Estimates, from a fitted model

Columns: ML-estimated bulk modulus B [GPa]; ML-estimated room-temperature thermal conductivity [W/mK]; ML-estimated tensile modulus [GPa]; ML-estimated average volume per atom [Å³]
Er₂Ge₄N₆C, 120 4.78 180 13.62
GdAl4Si2Au, 90 18.1 122 19.17
Zn₂Ge, 71 21.4 91 17.98
CaSbO₂Cl, 44 1.90 57 18.54
SF (space group No. 225), 6.3 2.05 9.5 19.79
Ni₂K₆O₅, 36 1.62 34.8 19.75
AuGa₃La, 90 28.6 107 20.3
Ni₂Mo₃Se, 190 4.79 202 14.55
Y₁₀Ir₂.₀₆Cd₁.₉₄, 63 0.97 75 27.4
Bi₁.₉₄Sb₀.₀₆Se₃, 40 0.94 47.6 28.3
MnSbSeO, 40 2.45 55 20.2
AuH, 59 10.5 45.8 11.77
Sc₀.₂Zr₀.₈F₃.₄, 63 2.86 91 14.33
Cr0.43Cs0.83Fe1.29Se2, 23 1.08 34.5 26.0
K2Zn2Se3, 30 1.27 39.3 27.0
CuSO₂, 40 1.78 51 13.73